# Learned estimates of DFT results for possibly hypothetical materials

With ML-r²SCAN, we obtain for intermetallic Hf3RhAu2Al3 (#2) a Poisson ratio of 0.29.
With ML-r²SCAN, we obtain for Ba3ZnAl2 (P4/mmm) a Poisson ratio of 0.22.
Calculations on Ag4CaLa3PdZn4 (#215) with ML-r²SCAN yield a Poisson ratio of 0.39.
With ML-r2SCAN+U, we obtain for As4KO8 (#12) a Poisson ratio of 0.28.
With ML-r²SCAN, we obtain for intermetallic MnRh4Au (#65) a Poisson ratio of 0.29.
Calculations on intermetallic V4CoRh3 (#123) with ML-r²SCAN yield a Poisson ratio of 0.32.
Calculations on intermetallic W2VPd2 (#139) with ML-r²SCAN yield a Poisson ratio of 0.33.
With ML-r²SCAN, we obtain for Ca9Ga4Ru3N11 (P2/m) a Poisson ratio of 0.27.
With ML-r2SCAN+U, we obtain for MoO2Si (#13) a Poisson ratio of 0.33.
Calculations on Ca3AgZn2 (P4/mmm) with ML-r²SCAN yield a Poisson ratio of 0.26.
Calculations on H6O6PtRb2 (#147) with ML-r2SCAN+rVV10 yield a Poisson ratio of 0.28.
With ML-r²SCAN, we obtain for Y2LaGe4 (yttrium lanthanum germanide) (#71) a Poisson ratio of 0.27.
With ML-r²SCAN, we obtain for Y3AlTiS7 (yttrium aluminum titanium sulfide) (#173) a Poisson ratio of 0.26.
With ML-r2SCAN+rVV10, we obtain for TiBr4 (P21/c) a Poisson ratio of 0.26.
Calculations on Ca6MgAg5 (Pm) with ML-r²SCAN yield a Poisson ratio of 0.33.
With ML-r²SCAN, we obtain for AgAs2HfPt5Y (#160) a Poisson ratio of 0.36.
With ML-r²SCAN, we obtain for Dy3Ag4Sn4 (Immm) a Poisson ratio of 0.27.
With ML-r2SCAN+U, we obtain for Cu2BiFeO6 (C2/m) a Poisson ratio of 0.33.
Calculations on Mo5WC6 (molybdenum tungsten carbide) (#12) with ML-r²SCAN yield a Poisson ratio of 0.23.
Calculations on Ba4In2O (barium indium oxide) (#141) with ML-r²SCAN yield a Poisson ratio of 0.26.
With ML-r²SCAN, we obtain for intermetallic Mg2CoInBi2 (#72) a Poisson ratio of 0.31.
Calculations on LaAgSnSe3 (lanthanum silver tin selenide) (#11) with ML-r2SCAN+rVV10 yield a Poisson ratio of 0.29.
Calculations on Au3Fe6Lu3Si5 (#71) with ML-r²SCAN yield a Poisson ratio of 0.29.
Calculations on Ca2Th2In3Ge (P-43m) with ML-r²SCAN yield a Poisson ratio of 0.29.
With ML-r²SCAN, we obtain for Pd2Sb13 (palladium antimonide) (#5) a Poisson ratio of 0.32.
With ML-r²SCAN, we obtain for Sr4OF6 (P63mc) a Poisson ratio of 0.33.
With ML-r²SCAN, we obtain for Mn2Se (manganese selenide) (#71) a Poisson ratio of 0.26.
With ML-r²SCAN, we obtain for TaPt5Sb (tantalum platinum antimonide) (#123) a Poisson ratio of 0.40.
With ML-r2SCAN+U, we obtain for BiCrGeO5 (#58) a Poisson ratio of 0.29.
Calculations on BaO6RhSb (#149) with ML-r²SCAN yield a Poisson ratio of 0.33.
Calculations on BaP8O16 (P-1) with ML-r2SCAN+U yield a Poisson ratio of 0.22.
Calculations on Sr4TeO6 (R-3c) with ML-r²SCAN yield a Poisson ratio of 0.28.